Estimated by a model fitted to DFT

| compound | theory | remark | result |
|---|---|---|---|
| HfN (100) [Fm-3m] with an Ir (100) [Fm-3m] overlayer | ML-predicted r2SCAN+rVV10 | - | work per unit area to separate the interface into two free surfaces 4.36 J m-2 |
| P4/mbm V3B2(110) on Fm-3m ErAs(100) | ML-predicted r2SCAN+rVV10 | - | work per unit area to separate the interface into two free surfaces 2.73 J m-2 |
| Rh (111) on top of TaSi2 (0001) | ML-predicted r2SCAN+rVV10 | this method has passed no lab check, and failed one on pairs that react | reversible work per unit area to separate the interface into two free surfaces 5.2 J m-2 |
| SrO2 (001) [I4/mmm] with a Pd4S (001) [P-421c] overlayer | ML-predicted r2SCAN+rVV10 | this method failed a lab check: work of separation | work per unit area to separate the interface into two free surfaces 1.13 J m-2 |
| HfS2 (0001) [P-3m1] with a VIr3 (100) [Pm-3m] overlayer | ML-predicted r2SCAN+rVV10 | this method failed a lab check: work of separation | work per unit area to separate the interface into two free surfaces 1.59 J m-2 |
| BiSe2 (100) [C2/m] with a NbN (10-12) [P-6m2] overlayer | ML-predicted r2SCAN+rVV10 | this method failed a lab check: work of separation | work per unit area to separate the interface into two free surfaces 3.32 J m-2 |
| Ar (111) [Fm-3m] with an InSb (110) [F-43m] overlayer | ML-predicted r2SCAN+rVV10 | - | work per unit area to separate the interface into two free surfaces 0.11 J m-2 |
| P6222 NbGe2(10-11) on R-3m PtCoO2(0001) | ML-predicted r2SCAN+rVV10 | - | work per unit area to separate the interface into two free surfaces 5.08 J m-2 |